# Surrogate-model predictions

According to ML-r2SCAN, orthorhombic Al2GeO4Br2 (Pnma, no. 62) has an electron polaron mass of 0.52 m_e.
At the ML-r2SCAN level, tetragonal Al3ZnPd4La2 (P-4m2, no. 115) shows a highest plasma frequency of 4.80 eV.
According to ML-r²SCAN + spin-orbit coupling, rhombohedral CeBaN2 (R-3m, no. 166) has a conduction spin splitting of 0.0 meV.
At the ML-r2SCAN level, tetragonal Ga12RhLa2 (P4/nbm, no. 125) shows a resistivity times mean free path of 23.5 ×10⁻¹⁶ Ω m².
At the ML-r²SCAN+rVV10 with HSE06 band edges level, Bi2Te3(0001) deposited on Ca4As2O(001) shows a conduction offset (film less substrate) of -2.21 eV.
At the ML-r2SCAN level, Rh3Cu (I4/mmm) shows a size of the spin polarisation at Fermi level of 3.2 %.
According to ML-GW (G₀W₀@r²SCAN), monoclinic magnesium silicon nitride (P2_1/c, no. 14) has an estimated least direct gap with spin-orbit coupling of 6.09 eV.
According to ML-r2SCAN, orthorhombic Cu3Ca4Si (Pmm2, no. 25) has an elastic constant (C33) of 63 GPa.
At the ML-r²SCAN+rVV10 shifted to the HSE06 gap level, triclinic S24H26N2O2Si2 (P-1, no. 2) shows an estimated onset above band gap of 0.098 eV.
At the ML-r²SCAN+rVV10 level, cubic CuPtLa (F-43m, no. 216) shows an interband ε2 (0.5 eV) of 58.
According to ML-r2SCAN, Zr4Co2In4Sn (Cmmm) has a bulk over shear modulus of 1.71.
At the ML-r²SCAN+rVV10 shifted to the HSE06 gap level, AgGaTeO (Cc) shows a refractive index at 589 nm (along c) of 2.94.